Surrogate-model predictions

| compound | space group | case | theory | remark | result |
|---|---|---|---|---|---|
| Ni2V2O7 | P-1 | interstitial O | ML-HSE06 hybrid DFT | further charges may be stable | trap level Et − Ev (1+/0) 1.22 eV |
| amorphous 58SiO2·38.3CaO·3.6B2O3 | - | - | ML-r²SCAN+rVV10 | a learned potential made the glass | density ρ 2.65 g/cm³ |
| monoclinic NaRbPuS3 | P21/m, No. 11 | - | ML-HSE06 hybrid DFT | - | predicted bandgap energy 1.48 eV |
| orthorhombic Zn3AlAsSe3 | C2221, No. 20 | V_As migration, ion charge: 1, path: the easiest | ML-HSE06 on a learned potential's paths | - | diffusion energy barrier 1.76 eV |
| orthorhombic ZnSnP14 | Pnma, No. 62 | at 300 kelvin | ML-r²SCAN+rVV10 | - | lattice thermal conductivity κl in the absence of isotopic disorder 4.0 W/m·K |
| GdSi/CdZnTe2 (001) metal-semiconductor junction | - | - | ML-r2SCAN meta-GGA | - | γ_int -0.24 J m-2 |
| Tl2V2As3S3 | I4 | - | ML-r²SCAN+rVV10 | - | bare plasma frequency ωpl 1.93 eV |
| (100) orthorhombic CsSrTaO4 surface | Pnma, No. 62 | from the bulk band edges | ML-HSE06 hybrid DFT | - | valence band maximum below the vacuum level 5.29 eV |
| amorphous 39.3TiO2·27HfO2·12.4Nb2O5·21.3ZrO2 | - | - | ML-r²SCAN with HSE06's shift | a learned potential made the glass; this method failed a lab check | predicted Tauc band gap 4.21 eV |
| HfTcB2 | Pnma | (201) surface | ML-r2SCAN meta-GGA | - | vacuum work function 4.20 eV |
| BaRuO3 | Cmcm | (021) surface | ML-r2SCAN meta-GGA | - | valence band maximum below the vacuum level 3.24 eV |
| IrO2 (110)/single-layer TiS3 | - | - | ML-r²SCAN+rVV10 with HSE06 band edges | this method failed a lab check | Schottky barrier to the conduction band 0.15 eV |
| Nb3Sn/ZnO (000-1) metal-semiconductor junction | - | - | ML-r²SCAN with HSE06 band edges | this method failed a lab check | Schottky barrier to the conduction band 0.23 eV |
| monoclinic La2O2(CO3) | C2/m, No. 12 | - | ML-r2SCAN meta-GGA | - | average electron effective mass 1.67 mₑ |
| Si2H6Se | P43212 | - | ML-r²SCAN+rVV10 | without LO-TO splitting | highest optical phonon frequency at Γ 2149 cm^-1 |
| TiNi/β-Ga2O3 (-201) metal-semiconductor junction | - | - | ML-r²SCAN with HSE06 band edges | this method failed a lab check | Schottky barrier to the conduction band -0.29 eV |
| (010) orthorhombic KFr2VS4 surface | Ama2, No. 40 | from the bulk band edges | ML-HSE06 hybrid DFT | - | valence band maximum below the vacuum level 4.72 eV |
| In0.3125Ga0.6875N/In0.25Al0.4375Ga0.3125N on GaN(0001) | - | - | ML-HSE06 with spin–orbit coupling | this method failed a lab check | conduction band offset Ec(second layer) − Ec(first layer) 0.63 eV |
| monoclinic BaCa3Zn3Br12Cl2 | P21, No. 4 | - | ML-r²SCAN+rVV10 | - | shear modulus 9.2 GPa |
| rhombohedral NdMoN3 | R3c, No. 161 | - | ML-MS2 | - | ΔEf -0.97 eV per atom |
| CdSnP2 (110)/WC (10-10) | - | - | ML-r²SCAN+rVV10 | this method failed a lab check | W_sep 1.89 J m-2 |
| monoclinic Hf5ZrN6 | C2/m, No. 12 | - | ML-r2SCAN meta-GGA | - | K0 280 GPa |
| amorphous 58GeO2·42ZnO | - | - | ML-r2SCAN meta-GGA | a learned potential made the glass | static dielectric constant ε0 9.7 |
| hexagonal La3MnInPo7 | P63, No. 173 | - | ML-r2SCAN meta-GGA | without LO-TO splitting | highest optical phonon frequency at Γ 170 cm^-1 |
| triclinic ordered Na0.9375Rb0.0625TaO3 | P-1, No. 2 | - | ML-r²SCANh | - | predicted bandgap energy 4.21 eV |
| NaAlF4 (010)/CdTe (110) | - | - | ML-r²SCAN+rVV10 | this method failed a lab check | W_sep 0.21 J m-2 |
| Ba2LaGaO5 | I4/mcm | (101) surface | ML-r2SCAN meta-GGA | - | valence band maximum below the vacuum level 4.55 eV |
| (001) tetragonal Ba3Mg2In3Ni7Sb16 surface | I4/mmm, No. 139 | - | ML-r²SCAN+rVV10 | - | vacuum work function 4.15 eV |
| P-3m1 Ba5Nb4O15(0001) on Fd-3m ZnAl2S4(100), fit 3 | - | - | ML-r²SCAN+rVV10 with HSE06 band edges | - | valence band offset Ev(film) − Ev(substrate) 1.03 eV |
| KNbO3/K0.5Na0.5Sb0.75Nb0.25O3 interface on KNbO3(001) | - | - | an ML model of a dielectric-dependent hybrid with spin–orbit coupling | this method failed a lab check | valence band offset Ev(first layer) − Ev(second layer) 0.44 eV |
| amorphous Hf91Zn9 oxide | - | - | ML-r2SCAN meta-GGA | a learned potential made the glass | static dielectric constant ε0 19.1 |
| Cs4BeAs2 | R-3m | - | ML-HSE06 hybrid DFT | - | predicted bandgap energy 1.46 eV |